| formula | space group | functional | elastic constant C44 [GPa] |
|---|---|---|---|
| TmBi2O4Br | P4/mmm | ML-r2SCAN meta-GGA | 26.9 |